ML-HSE06 + SOC predicts that Si0.9375Ge0.0625/Si0.0625Ge0.9375 on Ge(110) (remark: this method failed a lab check) has an electron barrier from Si0.9375Ge0.0625 into Si0.0625Ge0.9375 of 0.42 eV.
ML-HSE06 + SOC gives Hg0.375Mg0.625Se/CdS0.75Te0.25 on InAs(110) (remark: this method failed a lab check) an electron barrier from Hg0.375Mg0.625Se into CdS0.75Te0.25 of -0.02 eV.
ML-HSE06 + SOC predicts that the HgMgSe (Hg content 56.25%)/HgCdSe (Hg content 6.25%) heterojunction, coherently strained to (001)-oriented CdSe (remark: this method failed a lab check) has an electron barrier from Hg0.5625Mg0.4375Se into Hg0.0625Cd0.9375Se of 0.12 eV.
ML-HSE06 + SOC gives the GaAs/Al0.5Ga0.5As0.625P0.375 heterojunction, coherently strained to (001)-oriented InP (remark: this method failed a lab check) an electron barrier from GaAs into Al0.5Ga0.5As0.625P0.375 of 0.34 eV.